Estimates from a network trained on simulations for materials that may not exist.

Sr₂V₂O₇(100) surface [Imm2]
functional: an ML model of the study of adsorption in HSE06 (starting from r2SCAN's structures)
E_ads of OH (HSE06): 1.5 eV

Th₅CoSe₄(100) surface [Immm]
functional: an ML model of the study of adsorption in HSE06+D4 (starting from r2SCAN's structures)
E_ads of CH₃ (HSE06+D4): 0.0 eV